{"compound": "K6UO6", "space_group": "R-3", "method": "ML-r2SCAN shifted to the HSE06 gap", "estimated absorption threshold measured from the band-gap energy [eV]": 0.61}
{"compound": "KFeZnAtO₆", "space_group": "P312, No. 149", "method": "ML-r2SCAN+U shifted to the HSE06 gap", "estimated absorption threshold measured from the band-gap energy [eV]": 0.18}
{"compound": "SiH₇CuO₉", "space_group": "C2/c, No. 15", "method": "ML-r2SCAN+rVV10 shifted to the HSE06 gap", "estimated absorption threshold measured from the band-gap energy [eV]": 0.07}
{"compound": "Ba3IrO6", "space_group": "P4/mnc", "method": "ML-r2SCAN shifted to the HSE06 gap", "estimated absorption threshold measured from the band-gap energy [eV]": 0.25}
{"compound": "Ba₃PbCl₈", "space_group": "Pm, No. 6", "method": "ML-r2SCAN shifted to the HSE06 gap", "estimated absorption threshold measured from the band-gap energy [eV]": 0.14}
{"compound": "Na2Hg2IrO6", "space_group": "C2/m", "method": "ML-r2SCAN shifted to the HSE06 gap", "estimated absorption threshold measured from the band-gap energy [eV]": 0.12}
{"compound": "PbCeNp₂O₈", "space_group": "I4̄m2, No. 119", "method": "ML-r2SCAN shifted to the HSE06 gap", "estimated absorption threshold measured from the band-gap energy [eV]": 0.15}
{"compound": "P₁₂H₇Br₂N", "space_group": "P2₁, No. 4", "method": "ML-r2SCAN+rVV10 shifted to the HSE06 gap", "estimated absorption threshold measured from the band-gap energy [eV]": 0.12}
{"compound": "In₂SiTe₄", "space_group": "I4̄, No. 82", "method": "ML-r2SCAN+rVV10 shifted to the HSE06 gap", "estimated absorption threshold measured from the band-gap energy [eV]": 0.43}
{"compound": "K₅In₅Si₂Ge₃", "space_group": "P1, No. 1", "method": "ML-r2SCAN+rVV10 shifted to the HSE06 gap", "estimated absorption threshold measured from the band-gap energy [eV]": 0.23}
{"compound": "Mg₃In₅As₄P₃", "space_group": "R3̄, No. 148", "method": "ML-r2SCAN shifted to the HSE06 gap", "estimated absorption threshold measured from the band-gap energy [eV]": 0.10}
{"compound": "Ca₄PbTe₅", "space_group": "I4/m, No. 87", "method": "ML-r2SCAN+rVV10 shifted to the HSE06 gap", "estimated absorption threshold measured from the band-gap energy [eV]": 0.09}